About these data: all values are estimated by a machine-learned model of the named method and are neither calculated nor measured. Some random noise has been added.

Estimated HSE06 hybrid DFT | an extra iron atom on the monolayer paired with an extra ruthenium atom on the monolayer at nearest-neighbour distance in 1L-MoS2 | complex binding energy (sum of the two neutral formation energies minus that of the neutral pair) | 2.4 eV
We consider the complex formed by cobalt replacing silicon and nitrogen replacing oxygen (Co_Si–N_O) in zircon (ZrSiO4), for which the estimated HSE06 hybrid DFT binding energy (positive if they attract) (between neutral defects) is 1.95 eV.
Next is Os(0001) deposited over fluorine at a coverage of 0.42 ML on GeO2(110) (rutile type) (remark: not checked against measurements), where estimated r2SCAN meta-GGA puts the relaxed work of separation (cost per unit area of detaching the film, with the impurity on the more favourable face) at 0.65 J/m².
The estimated HSE06 hybrid DFT prediction for the binding energy of the complex (positive means attraction) for neutral pair from neutral constituents of a vacancy of S next to In on Mo's site in 2H-MoS2 (P63/mmc) is 2.01 eV.
For the Ir(001)/ruthenium diboride-type RuB2(110) interface with boron at 1/3 monolayer coverage (remark: not checked against measurements), the work of separation expected from estimated r2SCAN meta-GGA is about 3.6 J/m².
Going by estimated r2SCAN meta-GGA, the relaxed separation work for the CuAu(101)/molybdenum disilicide-type WSi2(101) junction incorporating 11.1 fluorine atoms per square nanometre (remark: not checked against measurements) should be about 0.0 J/m².
For the Bi(0001)/Mo-terminated cubic perovskite-type SrMoO3(001) interface after the addition of hydrogen at 1.83 monolayer coverage (remark: this method has passed no lab check, and failed one on pairs that react), we find the estimated r²SCAN+rVV10 relaxed separation work to be 0.4 J/m².
If you need the binding energy of the complex (isolated defects minus complex) for neutral defects for a defect pair of substitutional Ti and the F interstitial in diamond cubic Si, estimated HSE06 hybrid DFT gives 1.6 eV.
Estimated HSE06 hybrid DFT total association energy (energy released when the vacancy and all dopants come together, all species neutral) for a dopant-vacancy complex of composition SbBeV in diamond-cubic germanium (#227): 2.32 eV.
As for Na on Ge's site next to interstitial S in diamond-cubic Ge (Fd-3m), the binding energy (energy cost of separating the pair) for neutral defects with estimated HSE06 hybrid DFT comes out at 2.3 eV.
